Estimates for ideal, clean interfaces

Mo₂N (001) grown on PtCoO₂ (011̄2) was studied in ML-r2SCAN+rVV10, where its work of separation equals 2.76 J/m2. PbSe (100) grown on MgCl₂ (0001) was studied in ML-r2SCAN+rVV10, where its work of separation equals 0.23 J/m2. Within ML-r2SCAN+rVV10, Pm-3m LaB6(111) on Pbcn CaNb2O6(100) (remark: this method failed a lab check: work of separation) is found to have a work of separation of 0.91 J/m2. Within ML-r2SCAN+rVV10, a film of Ni (111) on orthorhombic perovskite-type CaSnO₃ (001) (remark: this method failed a lab check: a work of adhesion's change between two substrates) is found to have a work of separation of 2.12 J/m2.